These calculated values have been blurred a little, so none is exact

approximate HSE06 run on β-Ga2O3, Ti occupying one Ga site and the Sn_Ga substitutional defect side by side finished: equilibrium binding energy at the host's own trapped hole's level = -0.53 eV
approximate HSE06 run on ZB GaAs, vacancy of As next to interstitial H (remark: v_As–H_i can rearrange into a lower defect; v_As can rearrange into a lower defect) finished: stabilization energy of the pair in v_As(+1) + H_i(+1) → v_As–H_i(+2) = 1.7 eV
approximate HSE06 run on sinoite (Si2N2O), B at a Si site next to substitutional F on the O sublattice (remark: the host may rearrange around F_O(0)) finished: binding energy with pair and constituents neutral = 6.43 eV
approximate HSE06 run on α-quartz SiO2, As-on-Si substitution immediately neighbouring the V_O defect finished: energy gain upon As_Si(0) + v_O(0) → As_Si–v_O(0) = 1.92 eV
approximate HSE06 run on diamond cubic Si, Al on Si's site next to Zn on Si's site finished: neutral-state association energy = 1.27 eV
approximate HSE06 run on α-Ge, nearest-neighbor pair of P in place of one Ge atom and As replacing a Ge atom finished: binding energy for all-neutral constituents = 0.39 eV
approximate HSE06 run on bixbyite Y2O3, Si substituting for Y paired with interstitial H at nearest-neighbour distance (remark: Si_Y–H_i(-2) has rearranged away from the named sites) finished: binding energy associated with Si_Y(-1) + H_i(-1) → Si_Y–H_i(-2) = -0.12 eV
approximate HSE06 run on α-Al2O3, interstitial O next to interstitial O finished: binding energy (positive if they attract) (O_i(0) + O_i(+1) → O_i–O_i(+1)) = 0.94 eV